# Learned estimates of DFT results (not calculations)

Q: What does ML-r²SCAN give for Pd₉ScSr₂ [P6₃/mmc]?
A: The Poisson ratio is 0.350.

Task: estimate the ML-r²SCAN result for GeMn₂O₇Sr₂ [P2₁].
Answer: largest shear d 6.3 pC/N

Task: estimate the ML-r²SCAN+rVV10 result for a film of Ag(111) on Ta₂Si(112) (CuAl2 structure).
Answer: spacing 2.08 Å

Q: What does ML-r²SCAN give for Al₂Au₃Ba [Cmcm]?
A: The reflectance (450 nm) is 50.0 %.

Task: estimate the ML-r²SCAN+U and HSE06 result for CaF₄Ni [Cmc2₁].
Answer: reflectance below the gap 0.0384

Task: estimate the ML-r²SCAN shifted to the HSE06 gap result for CsLaMo₂O₈ [I-4].
Answer: direct absorption at 589 nm 0.0 per μm

Task: estimate the ML-r²SCAN+rVV10 result for a film of Ni(111) on Ti-terminated Ti₂SnC(0001) (211 MAX structure).
Answer: spacing 2.18 Å

Task: estimate the ML-r²SCAN+rVV10 result for dirubidium sulfide [Fm-3m].
Answer: estimated least direct gap slope with log volume -3.08 eV

Task: estimate the ML-HSE06 result for Hg₂MgSe₄Sn [Pc].
Answer: estimated band gap with spin-orbit coupling 0.99 eV

Task: estimate the ML-r²SCAN result for Ca₆Ge₂Si [Immm] (at 300 K).
Answer: median lifetime (heat carriers) 7.6 ps

Q: What does ML-r²SCAN give for Co₄Cu₂Hf₂Pd₂Sn [P6/mmm]?
A: The resistivity times mean free path along worst axis is 33.0 ×10⁻¹⁶ Ω m².

Task: estimate the ML-r²SCAN result for Cr₄Ge₂N [I4/mmm].
Answer: reflectance (650 nm) 51.2 %